According to ML-DFT (r2SCAN), a (0 1 0)-oriented surface of Cu₂ZrSeS₂ [C2/m, no. 12] has a filled surface states above valence top of 0.187 eV.
At the ML-DFT (r2SCAN) level, a (1 1 1)-oriented surface of strontium bromide [Fm3̄m, no. 225] shows a filled surface states above valence top of 0.165 eV.
At the ML-DFT (r2SCAN) level, the (0001) surface of MgTiO3 [R-3] shows a filled surface states above valence top of 0.197 eV.
According to ML-r2SCAN+rVV10, a (0 1 0)-oriented surface of In₃PSe₂S [Pmn2₁, no. 31] has a filled surface states above valence top of 0.161 eV.
According to ML-r2SCAN+U, the (120) surface of MnMo3F12 [Pmn21] has a filled surface states above valence top of 0.64 eV.
According to ML-r2SCAN+rVV10, a (1 0 1)-oriented surface of In₂SnSe [I4̄2d, no. 122] has a filled surface states above valence top of 0.206 eV.
At the ML-DFT (r2SCAN) level, the (102) surface of In2SiO5 [P21/c] shows a filled surface states above valence top of 0.459 eV.
At the ML-r2SCAN+U level, the (10-14) surface of AsBO3 [R-3c] shows a filled surface states above valence top of 0.283 eV.
According to ML-r2SCAN+rVV10, the (001) surface of Tl2HfI6 [P1] has a filled surface states above valence top of 0.133 eV.
According to ML-DFT (r2SCAN), a (2 0 1̄)-oriented surface of KCu₂(SO₄)₂(OH)₂ [C2/m, no. 12] has a filled surface states above valence top of 0.168 eV.
According to ML-r2SCAN+U, a (1 1 0)-oriented surface of Hg₂MnSi₂O₇ [P4̄2₁m, no. 113] has a filled surface states above valence top of 0.317 eV.
According to ML-DFT (r2SCAN), a (0 0 1)-oriented surface of Pb₂NbO₂(SeO₃)₂Br [P2₁, no. 4] has a filled surface states above valence top of 0.271 eV.
According to ML-DFT (r2SCAN), the (100) surface of NaMoO2(PO4) [P21/c] has a filled surface states above valence top of 0.203 eV.
At the ML-DFT (r2SCAN) level, a (1 2 0)-oriented surface of Ga₂SnO₄ [Ama2, no. 40] shows a filled surface states above valence top of 0.75 eV.
According to ML-DFT (r2SCAN), a (1 0 0)-oriented surface of Ag₃H₅P₄O₁₄ [C2/c, no. 15] has a filled surface states above valence top of 0.214 eV.
At the ML-DFT (r2SCAN) level, the (01-12) surface of ScB3O6 [R3] shows a filled surface states above valence top of 0.546 eV.